Estimates for ideal, clean interfaces

ML-r2SCAN+rVV10 gives hexagonal ScB2(10-11) on orthorhombic BaCeO3(001) (remark: this method failed a lab check: work of separation) a work of separation of 1.78 J/m².
ML-r2SCAN+rVV10 predicts that cubic FeNi3(110) on α-GaF3(01-12) (remark: this method failed a lab check: work of separation) has a work of separation of 1.01 J/m².
ML-r2SCAN+rVV10 predicts that hexagonal Nb3Te4(10-10) on tetragonal TiGa3(112) has a work of separation of 1.46 J/m².
ML-r2SCAN+rVV10 gives hexagonal NbN(10-10) on tetragonal Mo3B2(201) a work of separation of 3.27 J/m².
ML-r2SCAN+rVV10 gives tetragonal Hf3Ge(100) on cubic CaO(100) (remark: this method failed a lab check: work of separation) a work of separation of 1.15 J/m².
ML-r2SCAN+rVV10 predicts that body-centered cubic Li(110) on hexagonal ScAl3C3(0001) (remark: this method failed a lab check: work of separation) has a work of separation of 1.82 J/m².
ML-r2SCAN+rVV10 predicts that orthorhombic HfSi2(010) on C-type Lu2O3(100) (remark: this method failed a lab check: work of separation) has a work of separation of 1.56 J/m².
ML-r2SCAN+rVV10 gives cubic BaF2(111) on rhombohedral RbTbSe2(0001) a work of separation of 0.2 J/m².
ML-r2SCAN+rVV10 predicts that tetragonal Nb5Ge3(110) on hexagonal YSi2(10-11) has a work of separation of 3.01 J/m².
ML-r2SCAN+rVV10 gives tetragonal SrO2(001) on tetragonal NiSi3P4(100) a work of separation of 1.59 J/m².
ML-r2SCAN+rVV10 predicts that cubic CdF2(110) on pyroxene-type BiGaO3(001) has a work of separation of 0.97 J/m².
ML-r2SCAN+rVV10 gives Fm-3m ThSe(100) on Pm-3m LaPd3(100) a work of separation of 2.79 J/m².
ML-r2SCAN+rVV10 gives a Ni(001)/B-terminated TaB2(0001) stack (remark: this method has passed no lab check, and failed one on pairs that react) a work of separation of 4.69 J/m².
ML-r2SCAN+rVV10 predicts that tetragonal BaCu2O2(100) on λ-LaBO3(011) has a work of separation of 1.38 J/m².
ML-r2SCAN+rVV10 predicts that tetragonal Pt3Ge(112) on Nowotny–Juza LiZnP(110) (remark: this method failed a lab check: work of separation) has a work of separation of 1.94 J/m².
ML-r2SCAN+rVV10 gives tetragonal HfSiS(001) on rhombohedral Al2O3(01-12) (remark: this method failed a lab check: work of separation) a work of separation of 0.98 J/m².